Rough figures, taken from calculations and perturbed at random

Task: estimate the approximate HSE06 hybrid DFT result for a defect pair of a C self-interstitial and a substitutional As dopant (C_i–As_C) in carbon (C) [Fd-3m, #227].
Answer: binding energy for As_C (q = +1) + C_i (q = +1) → (As_C–C_i) (q = +2) (positive = bound) 0.42 eV

Q: What does approximate r2SCAN meta-GGA give for Li_i migration in rutile tin dioxide [P42/mnm, #136] (q=+1)?
A: The E_mig along [0 0 1] is 0.06 eV.

Task: estimate the approximate HSE06 hybrid DFT result for a defect pair of a Hf atom occupying an Al lattice site and a Ca atom occupying an Al lattice site (Hf_Al–Ca_Al) in α-aluminum oxide [R-3c, #167].
Answer: (-/0) CTL above the VBM 7.26 eV

Q: What does approximate HSE06 hybrid DFT give for Sc on Hf's site next to W on Hf's site in HfZrO4 [Pc] (an ordered alloy)?
A: The binding energy for Sc_Hf (q = -1) + W_Hf (q = +2) → (Sc_Hf–W_Hf) (q = +1) (positive = bound) is -0.03 eV.

Q: What does approximate HSE06 hybrid DFT give for a defect pair of H at an interstitial site and the Ga vacancy (H_i–V_Ga) in wurtzite gallium nitride?
A: The binding energy for V_Ga (q = -3) + H_i (q = +1) → (V_Ga–H_i) (q = -2) (positive = bound) is 3.86 eV.

Task: estimate the approximate HSE06 hybrid DFT result for a defect pair of a Si atom occupying an Al lattice site and a S atom occupying a N lattice site (Si_Al–S_N) in 2H-aluminum nitride.
Answer: (0/+) CTL above the VBM 4.42 eV

Task: estimate the approximate HSE06 hybrid DFT result for a defect pair of F at an interstitial site and the Si vacancy (F_i–V_Si) in zinc-blende SiGe (an ordered alloy) (remark: v_Si–F_i(0) can rearrange into a lower defect; F_i can rearrange into a lower defect).
Answer: binding energy for Fermi level in the middle of the gap (positive = bound) 1.67 eV

Q: What does approximate HSE06 hybrid DFT give for a defect pair of the As vacancy and an O atom occupying an As lattice site (V_As–O_As) in zinc-blende gallium arsenide [F-43m, #216] (remark: the host may rearrange around O_As–v_As(0); O_As–v_As(-2) can rearrange into a lower defect; the host may rearrange around O_As–v_As(-2); O_As–v_As can rearrange into a lower defect)?
A: The (2-/0) CTL above the VBM is 1.22 eV.

Q: What does approximate HSE06 hybrid DFT give for a defect pair of H at an interstitial site and an Al atom occupying a Hf lattice site (H_i–Al_Hf) in monoclinic hafnia [P21/c, #14]?
A: The (2-/0) CTL above the VBM is 4.74 eV.

Q: What does approximate HSE06 hybrid DFT give for a defect pair of a N atom occupying an O lattice site and a F atom occupying an O lattice site (N_O–F_O) in cubic scandia?
A: The binding energy for F_O (q = +1) + N_O (q = -1) → (F_O–N_O) (q = 0) (positive = bound) is 0.33 eV.

Q: What does approximate HSE06 hybrid DFT give for Al on Si's site next to a vacancy of C in 4H-SiC [P63mc]?
A: The (0/+) CTL below the CBM is 1.32 eV.

Task: estimate the approximate HSE06 hybrid DFT result for an oxygen divacancy (V_O–V_O) in tetragonal STO (remark: sensitive to the host's soft mode; the perfect host can distort, which the reference lacks; v_O–v_O(+4) may not be converged).
Answer: binding energy for Fermi level at the host's own trapped hole's level (positive = bound) 0.07 eV

Task: estimate the approximate HSE06 hybrid DFT result for a defect pair of the Se vacancy and a N atom occupying a Se lattice site (V_Se–N_Se) in zinc-blende ZnSe.
Answer: binding energy for N_Se (q = -1) + V_Se (q = +2) → (N_Se–V_Se) (q = +1) (positive = bound) 0.71 eV

Q: What does approximate HSE06 hybrid DFT give for He_i migration in bixbyite yttria [Ia-3, #206] (q=0)?
A: The 3D migration barrier is 1.47 eV.

Task: estimate the approximate HSE06 hybrid DFT result for Cu migration by the vacancy mechanism in BeO [P63mc] (wurtzite, on Be's site, paired with a vacancy of Be, charge -2, unpaired electrons: 1).
Answer: migration energy in the (0 0 1) plane 1.66 eV

Task: estimate the approximate HSE06 hybrid DFT result for a vacancy of O next to a vacancy of Si in α-quartz SiO2 [P3221] (remark: v_O–v_Si(-2) may not be converged; the host may rearrange around v_Si(-2)).
Answer: binding energy for V_O (q = 0) + V_Si (q = -2) → (V_O–V_Si) (q = -2) (positive = bound) 6.2 eV

Task: estimate the approximate HSE06 hybrid DFT result for N on Te's site next to a vacancy of Zn in ZnTe [F-43m] (remark: N_Te–v_Zn can rearrange into a lower defect).
Answer: binding energy for N_Te (q = -1) + V_Zn (q = 0) → (N_Te–V_Zn) (q = -1) (positive = bound) 0.08 eV

Task: estimate the approximate r2SCAN meta-GGA result for Pd_i migration in zircon-type hafnium silicate [I41/amd, #141] (q=+2).
Answer: E_mig along [0 0 1] 1.17 eV

Task: estimate the approximate HSE06 hybrid DFT result for B on Ge's site next to a vacancy of Ge in diamond-cubic Ge [Fd-3m].
Answer: (-/0) CTL above the VBM 0.43 eV

Task: estimate the approximate r2SCAN meta-GGA result for Hf_i migration in ordered crystalline IGZO [P2/m, #10] (q=+4) (remark: In r2SCAN a form with the displaced host atom further from the guest, or the host further rearranged, lies up to 0.9 eV below the lowest compact form).
Answer: E_mig along [0 1 0] 1.84 eV

Q: What does approximate HSE06 hybrid DFT give for a defect pair of H at an interstitial site and H at an interstitial site (H_i–H_i) in anatase titanium dioxide [I41/amd, #141]?
A: The binding energy for Fermi level in the middle of the gap (positive = bound) is 0.05 eV.

Q: What does approximate HSE06 hybrid DFT give for Hf on La's site next to interstitial O in hexagonal La2O3 [P-3m1] (remark: the host may rearrange around Hf_La–O_i(-3))?
A: The binding energy for Fermi level at the conduction band minimum (positive = bound) is 0.37 eV.

Q: What does approximate HSE06 hybrid DFT give for Cl on Te's site next to In on Cd's site in zinc-blende CdTe [F-43m]?
A: The (0/2+) CTL above the VBM is 1.01 eV.

Task: estimate the approximate HSE06 hybrid DFT result for a defect pair of a Cl atom occupying an O lattice site and a Ca atom occupying a Ga lattice site (Cl_O–Ca_Ga) in beta-gallium(III) oxide [C2/m, #12].
Answer: (+/2+) CTL above the VBM 0.28 eV

Task: estimate the approximate r2SCAN meta-GGA result for diffusion of Si-site N via Si vacancies in diamond-cubic silicon [Fd-3m, #227] (q=0, unpaired electrons: 1) (remark: The program warned of excitonic_instability at the lowest form or on the highest hop, so an electronic state may not be the lowest).
Answer: 3D migration barrier 3.55 eV

Task: estimate the approximate HSE06 hybrid DFT result for a defect pair of the Sn vacancy and a Ga atom occupying a Sn lattice site (V_Sn–Ga_Sn) in α-tin monoxide [P4/nmm, #129].
Answer: binding energy for neutral pair from neutral constituents (positive = bound) 1.34 eV

Q: What does approximate HSE06 hybrid DFT give for C on B's site next to S on N's site in BN [F-43m] (remark: C_B–S_N can rearrange into a lower defect)?
A: The binding energy for C_B (q = +1) + S_N (q = +1) → (C_B–S_N) (q = +2) (positive = bound) is -0.4 eV.

Task: estimate the approximate HSE06 hybrid DFT result for C on P's site next to interstitial H in zinc-blende InP [F-43m].
Answer: binding energy for neutral pair from neutral constituents (positive = bound) 2.86 eV

Q: What does approximate HSE06 hybrid DFT give for a defect pair of the In vacancy and a W atom occupying an In lattice site (V_In–W_In) in cubic indium(III) oxide?
A: The binding energy for W_In (q = +3) + V_In (q = -3) → (W_In–V_In) (q = 0) (positive = bound) is 4.37 eV.

Task: estimate the approximate r2SCAN meta-GGA result for Si migration by the interstitial mechanism in ZnS [F-43m] (zinc-blende, charge 0) (remark: At the highest saddle the closed shell isn't the lowest electronic state).
Answer: 3D migration barrier 1.08 eV

Q: What does approximate r2SCAN meta-GGA give for Pt migration by the interstitial mechanism in MoS2 [P63/mmc] (bulk 2H, charge 0) (remark: r2SCAN's barrier changed by -0.10 eV from the smaller supercell to the larger, so it may not be converged in the cell's size)?
A: The migration energy in the (0 0 1) plane is 1.14 eV.

Task: estimate the approximate HSE06 hybrid DFT result for Hf on Zr's site next to Nb on Zr's site in monoclinic ZrO2 [P21/c].
Answer: (0/+) CTL above the VBM 3.68 eV